Surrogate-model predictions

[ML-predicted HSE06] bixbyite In2O3 [Ia-3], interstitial Mn next to interstitial O (remark: shallow levels aren't counted): (+1/0) thermodynamic transition level below the conduction band edge = 0.18 eV
[ML-predicted HSE06] 4H-carborundum, arsenic-on-silicon substitution next to a vanadium-on-carbon substitution (remark: shallow levels aren't counted): (+1/0) thermodynamic transition level below the conduction band edge = 1.1 eV
[ML-predicted HSE06] theta-aluminum(III) oxide, chlorine-on-oxygen substitution next to nitrogen at an interstitial site (remark: shallow levels aren't counted): (+2/+1) thermodynamic transition level below the conduction band edge = 4.81 eV
[ML-HSE06] wurtzite zinc monoxide, aluminum-on-zinc substitution next to a carbon-on-zinc substitution (remark: shallow levels aren't counted): (+3/+1) thermodynamic transition level below the conduction band edge = 0.71 eV